Surrogate-model predictions

4H-SiC, Mg(C)–P(C) pair | ML-estimated HSE06 (remark: shallow levels aren't counted) | acceptor ionization energy (0/1-) 1.67 eV
diamond cubic Si (space group No. 227), v(Si)–Ni(i) pair | ML-predicted HSE06 (remark: shallow levels aren't counted) | acceptor ionization energy (0/1-) 0.57 eV
α-quartz SiO2 (space group No. 154), P(O)–Zr(Si) pair | ML-HSE06 (remark: shallow levels aren't counted) | E(2+/1+) - E_VBM 1.72 eV
argutite (GeO2), N(O)–Ni(i) pair | ML-estimated HSE06 (remark: shallow levels aren't counted) | acceptor ionization energy (0/1-) 3.57 eV
2H-WSe2, Hf(W)–F(i) pair | ML-estimated HSE06 (remark: shallow levels aren't counted) | acceptor ionization energy (0/1-) 0.07 eV
monoclinic HfO2, Nb(Hf)–Ti(Hf) pair | surrogate HSE06 (remark: shallow levels aren't counted) | E(1+/0) - E_VBM 3.48 eV
zinc-blende SiGe (space group F-43m), Al on Si's site next to Pd on Ge's site, an ordered alloy | surrogate HSE06 (remark: shallow levels aren't counted) | E(1-/2-) - E_VBM 1 eV
zircon (ZrSiO4), Sc(Zr)–Y(Zr) pair | surrogate HSE06 (remark: shallow levels aren't counted) | E(1-/2-) - E_VBM 0.88 eV
wurtzite GaN (space group No. 186), Li(Ga)–C(i) pair | surrogate HSE06 (remark: shallow levels aren't counted) | E(2+/1+) - E_VBM 0.42 eV
2H-MoS2, La(Mo)–Ta(Mo) pair | estimated HSE06 (remark: shallow levels aren't counted) | acceptor ionization energy (0/1-) 0.45 eV
sapphire (Al2O3), v(Al)–O(i) pair | ML-estimated HSE06 (remark: shallow levels aren't counted) | E(3+/2+) - E_VBM 0.22 eV
HfZrO4 (space group Pc), Ga on Hf's site next to Ge on Hf's site, an ordered alloy | ML-HSE06 (remark: shallow levels aren't counted) | E(2+/1+) - E_VBM 0.44 eV
InGaZnO4 (space group No. 10), P(Zn)–Zr(Zn) pair, ordered arrangement of the alloy atoms | ML-predicted HSE06 (remark: shallow levels aren't counted) | E(2+/1+) - E_VBM 2.93 eV
hexagonal La2O3, B(La)–Si(La) pair | ML-estimated HSE06 (remark: shallow levels aren't counted) | E(2+/1+) - E_VBM 0.8 eV
c-BAs, sodium interstitial defect adjacent to a vanadium interstitial defect | ML-estimated HSE06 (remark: shallow levels aren't counted) | E(1+/0) - E_VBM 1.62 eV
zinc-blende InP (space group F-43m), Re on In's site next to interstitial vanadium (V, which isn't a vacancy) | ML-HSE06 (remark: shallow levels aren't counted) | E(1+/0) - E_VBM 1.16 eV